Estimates for ideal, clean interfaces

crystal; theory; remark; result
NiSi (011) (Pnma)/Pd (111) (Fm-3m); surrogate r2SCAN+rVV10; -; work of separation (WoS) 4.16 J m⁻²
WO3 (−101) (monoclinic tungsten trioxide type) with a V (110) overlayer; surrogate r2SCAN+rVV10; this method failed a lab check: a work of adhesion's change between two substrates; interfacial cleavage energy 2.25 J m⁻²
V3B2 (201) (P4/mbm)/Cu3NbSe4 (110) (P-43m); surrogate r2SCAN+rVV10; this method failed a lab check: work of separation; work of separation (WoS) 2.29 J m⁻²
Mo2GaC (0001) (P6_3/mmc)/Ti3Al (10-10) (P6_3/mmc); surrogate r2SCAN+rVV10; -; work of separation (WoS) 4.92 J m⁻²
Ga (100) (Cmce)/MoSe2 (0001) (P6_3/mmc); surrogate r2SCAN+rVV10; this method failed a lab check: work of separation; work of separation (WoS) 0.43 J m⁻²
CaPtO3 (011) (Cmcm)/ScPtSb (100) (F-43m); surrogate r2SCAN+rVV10; -; work of separation (WoS) 2.33 J m⁻²
NbRh3 (111) (Pm-3m)/SmSF (001) (P4/nmm); surrogate r2SCAN+rVV10; this method failed a lab check: work of separation; work of separation (WoS) 2.05 J m⁻²
LaNbO4 (110) (C2/c)/MoO3 (100) (Pnma); surrogate r2SCAN+rVV10; -; work of separation (WoS) 0.36 J m⁻²
MoTe2 (001) (P2_1/m)/GeO2 (100) (P4_2/mnm); surrogate r2SCAN+rVV10; this method failed a lab check: work of separation; work of separation (WoS) 0.25 J m⁻²
YSi2 (10-11) (P6/mmm)/RbO (011) (Immm); surrogate r2SCAN+rVV10; this method failed a lab check: work of separation; work of separation (WoS) 0.39 J m⁻²
PbWO4 (001) (scheelite type) with a Tl (0001) overlayer; surrogate r2SCAN+rVV10; this method failed a lab check: a work of adhesion's change between two substrates; interfacial cleavage energy 0.51 J m⁻²
Mo5Si3 (110) (I4/mcm)/Nb5Si3 (100) (I4/mcm); surrogate r2SCAN+rVV10; -; work of separation (WoS) 4.07 J m⁻²
Pm-3m ZrRh3(100) on C2/m Ni3Sn4(001); surrogate r2SCAN+rVV10; -; work of separation (WoS) 4.3 J m⁻²
Im-3m Mo(110) on P-3m1 BaMg2P2(0001); surrogate r2SCAN+rVV10; this method failed a lab check: work of separation; work of separation (WoS) 2.01 J m⁻²
Pb (100) (Fm-3m)/RbHoS2 (0001) (R-3m); surrogate r2SCAN+rVV10; this method failed a lab check: work of separation; work of separation (WoS) 0.22 J m⁻²
Pt2B (10-10) (P6_3/mmc)/ZrTe2 (0001) (P-3m1); surrogate r2SCAN+rVV10; -; work of separation (WoS) 0.9 J m⁻²